Within ML-r2SCAN meta-GGA, Ba2ZrSiO6 (space group Fm-3m) is found to have a bulk modulus B of 184 GPa.
AgGaTeS (space group C2/m) was studied in ML-r2SCAN meta-GGA, where its directionally averaged lattice thermal conductivity κ_l at 300 K for a monoisotopic composition (Peierls–Boltzmann equation, r2SCAN) equals 0.8 W/(m·K).
Within ML-r2SCAN meta-GGA, a single aluminum impurity atom in hexagonal close-packed osmium is found to have an impurity solution energy relative to its pure element of 0.0 eV.
amorphous Ga16Si53S31 was studied in ML-r2SCAN with HSE06's shift (remark: a learned potential made the glass; this method failed a lab check), where its estimated Tauc band gap equals 1.4 eV.
a TiRu/CdZnTe2(001) Schottky contact was studied in ML-r2SCAN meta-GGA, where its interfacial energy σ equals 1.1 J/m².
Within ML-r2SCAN meta-GGA, Sc8Ga7PdPt2Au2 (space group P4/mmm) is found to have an estimated E_g of 0.0 eV.
Within ML-r2SCAN+rVV10, the Th3In (221) surface (space group Pm-3m) is found to have a WF of 3.4 eV.
A neutral S vacancy in Fe2MoS6 (space group Pbcn) (S-rich) was studied in ML-r2SCAN+U, where its defect formation enthalpy ΔH_f equals 1.3 eV.
Rb2H2Cl3F (space group C2/m) was studied in ML-r2SCAN meta-GGA, where its ε(0) equals 6.0.
Within ML-r2SCAN+rVV10, Te3Ru3PtSe5 (space group R3) is found to have a formation enthalpy of -0.4 eV atom⁻¹.
RbPdPuS3 (space group P21/m) was studied in ML-HSE06 hybrid DFT, where its estimated E_g equals 0.0 eV.
Within ML-r2SCAN meta-GGA, Sc3Ti8InC10 (space group Immm) is found to have a rigidity modulus of 136 GPa.
Within ML-HSE06 + SOC, In0.0625Al0.9375P/In0.5Ga0.5As on GaP(110) (remark: this method failed a lab check) is found to have a CBO (In0.5Ga0.5As relative to In0.0625Al0.9375P) of -0.2 eV.
C2/c CaAl4O7(11-1) on R-3c TeO3(01-12) was studied in ML-r2SCAN+rVV10 with HSE06 band edges, where its VBO (CaAl4O7 relative to TeO3) equals 1.3 eV.
Within ML-r2SCAN with HSE06's shift, amorphous Ga50Si27Co16Nb7 oxide (remark: a learned potential made the glass; this method failed a lab check) is found to have an estimated Tauc band gap of 4.4 eV.
Within ML-r2SCAN+rVV10, NaLiZnSnO4 (space group Pc) is found to have a directionally averaged lattice thermal conductivity κ_l at 300 K for a monoisotopic composition (Peierls–Boltzmann equation, r2SCAN) of 7 W/(m·K).
Sc3In3GaBiO12 (space group P-4m2) was studied in ML-r2SCANh, where its optical permittivity ε_opt equals 4.5.
Sr6Ca2LaGe (space group Imm2) was studied in ML-HSE06 hybrid DFT, where its estimated E_g equals 0.0 eV.
MnRhCu2 (space group Ama2) was studied in ML-r2SCAN meta-GGA, where its formation enthalpy equals -0.1 eV atom⁻¹.
Y4MnOS6 (space group P63mc) was studied in ML-r2SCAN meta-GGA, where its hole mass equals 2.5 mₑ.
Br in Pd at 600 K was studied in ML-r2SCAN meta-GGA, where its grain boundary segregation free energy equals -0.8 eV.
Cu(Mg) in tilasite (CaMg(AsO4)F) was studied in ML-r2SCAN with HSE06 band edges (remark: further charges may be stable), where its transition level ε(0/-) measured from the VBM equals 4.5 eV.
ammonium fluoride-I was studied in ML-rev-vdW-DF2, where its estimated E_g equals 6.0 eV.
TiSn4O10 (space group P-1) was studied in ML-HSE06 hybrid DFT, where its optical permittivity ε_opt equals 4.3.